Neural-network predictions for known or invented materials (not first-principles results)

1. GaAs0.0625Sb0.9375–aluminum phosphide heterointerface, pseudomorphic on AlAs(001): ML-HSE06 + spin-orbit coupling (remark: this method failed a lab check) conduction band step from GaAs0.0625Sb0.9375 to AlP -0.4 eV
2. Al0.125Ga0.875As0.75P0.25/Al0.6875Ga0.3125P on MgS0.9375Te0.0625(110): ML-HSE06 + spin-orbit coupling (remark: this method failed a lab check) conduction band step from Al0.125Ga0.875As0.75P0.25 to Al0.6875Ga0.3125P -0.1 eV
3. Al0.6875Ga0.3125Sb–indium arsenide heterointerface, pseudomorphic on GaSb(110): ML-HSE06 + spin-orbit coupling (remark: this method failed a lab check) conduction band step from Al0.6875Ga0.3125Sb to InAs -1.4 eV
4. InP0.6875Sb0.3125–Hg0.375Cd0.625S0.625Te0.375 heterointerface, pseudomorphic on GaAs0.0625Sb0.9375(001): ML-HSE06 + spin-orbit coupling (remark: this method failed a lab check) conduction band step from InP0.6875Sb0.3125 to Hg0.375Cd0.625S0.625Te0.375 -0.3 eV
5. zinc telluride–CdSe0.6875Te0.3125 heterointerface, pseudomorphic on CdTe(001): ML-HSE06 + spin-orbit coupling (remark: this method failed a lab check) conduction band step from ZnTe to CdSe0.6875Te0.3125 -0.9 eV
6. AlAs0.875Sb0.125–GaAs0.8125P0.1875 heterointerface, pseudomorphic on Ge(110): ML-HSE06 + spin-orbit coupling (remark: this method failed a lab check) conduction band step from AlAs0.875Sb0.125 to GaAs0.8125P0.1875 0.1 eV
7. Zn0.4375Mg0.5625S0.5625Te0.4375–In0.8125Al0.1875As heterointerface, pseudomorphic on GaSb(001): ML-HSE06 + spin-orbit coupling (remark: this method failed a lab check) conduction band step from Zn0.4375Mg0.5625S0.5625Te0.4375 to In0.8125Al0.1875As -1.1 eV
8. Hg0.3125Mg0.6875Se–In0.75Al0.25As heterointerface, pseudomorphic on GaAs(001): ML-HSE06 + spin-orbit coupling (remark: this method failed a lab check) conduction band step from Hg0.3125Mg0.6875Se to In0.75Al0.25As 0.1 eV
9. aluminum arsenide–indium phosphide heterointerface, pseudomorphic on GaAs(001): ML-HSE06 + spin-orbit coupling (remark: this method failed a lab check) conduction band step from AlAs to InP -0.3 eV
10. Si0.96875Sn0.03125–Zn0.125Mg0.875Se heterointerface, pseudomorphic on Ge(001): ML-HSE06 + spin-orbit coupling (remark: this method failed a lab check) conduction band step from Si0.96875Sn0.03125 to Zn0.125Mg0.875Se 0.7 eV
11. In0.8125Ga0.1875As0.6875P0.3125/In0.125Ga0.875As on In0.25Al0.75As(001): ML-HSE06 + spin-orbit coupling (remark: this method failed a lab check) conduction band step from In0.8125Ga0.1875As0.6875P0.3125 to In0.125Ga0.875As 0.2 eV
12. Al0.75Ga0.25As0.1875P0.5625Sb0.25–indium phosphide heterointerface, pseudomorphic on ZnTe(001): ML-HSE06 + spin-orbit coupling (remark: this method failed a lab check) conduction band step from Al0.75Ga0.25As0.1875P0.5625Sb0.25 to InP -0.2 eV
13. In0.5Al0.5As0.875P0.125–Hg0.125Mg0.875Se heterointerface, pseudomorphic on InP(001): ML-HSE06 + spin-orbit coupling (remark: this method failed a lab check) conduction band step from In0.5Al0.5As0.875P0.125 to Hg0.125Mg0.875Se 0.0 eV
14. MgS0.375Se0.625–In0.3125Al0.6875As0.125P0.875 heterointerface, pseudomorphic on InP(110): ML-HSE06 + spin-orbit coupling (remark: this method failed a lab check) conduction band step from MgS0.375Se0.625 to In0.3125Al0.6875As0.125P0.875 -0.4 eV
15. indium arsenide–In0.25Al0.1875Ga0.5625As0.25Sb0.75 heterointerface, pseudomorphic on In0.375Al0.625Sb(001): ML-HSE06 + spin-orbit coupling (remark: this method failed a lab check) conduction band step from InAs to In0.25Al0.1875Ga0.5625As0.25Sb0.75 0.7 eV
16. gallium antimonide–MgSe0.75Te0.25 heterointerface, pseudomorphic on GaSb(001): ML-HSE06 + spin-orbit coupling (remark: this method failed a lab check) conduction band step from GaSb to MgSe0.75Te0.25 0.4 eV
17. In0.8125Ga0.1875As–aluminum antimonide heterointerface, pseudomorphic on In0.8125Ga0.1875Sb(001): ML-HSE06 + spin-orbit coupling (remark: this method failed a lab check) conduction band step from In0.8125Ga0.1875As to AlSb 1.4 eV
18. Si0.84375Ge0.0625Sn0.09375/AlAs0.5P0.5 on ZnS0.625Te0.375(110): ML-HSE06 + spin-orbit coupling (remark: this method failed a lab check) conduction band step from Si0.84375Ge0.0625Sn0.09375 to AlAs0.5P0.5 0.2 eV
19. AlN/In0.1875Al0.8125N on Al0.625Ga0.375N(0001): ML-HSE06 + spin-orbit coupling (remark: this method failed a lab check) conduction band step from AlN to In0.1875Al0.8125N -1.2 eV
20. GaP0.6875Sb0.3125/In0.25Al0.75P on InP(001): ML-HSE06 + spin-orbit coupling (remark: this method failed a lab check) conduction band step from GaP0.6875Sb0.3125 to In0.25Al0.75P -0.1 eV
21. ZnS0.625Te0.375/GaSb on GaSb(001): ML-HSE06 + spin-orbit coupling (remark: this method failed a lab check) conduction band step from ZnS0.625Te0.375 to GaSb 0.2 eV
22. Si0.4375Ge0.5625/In0.625Al0.375P on GaAs(001): ML-HSE06 + spin-orbit coupling (remark: this method failed a lab check) conduction band step from Si0.4375Ge0.5625 to In0.625Al0.375P 0.4 eV
23. GaAs0.375Sb0.625/GaAs on GaAs(110): ML-HSE06 + spin-orbit coupling (remark: this method failed a lab check) conduction band step from GaAs0.375Sb0.625 to GaAs 0.0 eV
24. In0.0625Al0.4375Ga0.5N–Al0.6875Ga0.3125As heterointerface, pseudomorphic on GaN(0001): ML-HSE06 + spin-orbit coupling (remark: this method failed a lab check) conduction band step from In0.0625Al0.4375Ga0.5N to Al0.6875Ga0.3125As 0.0 eV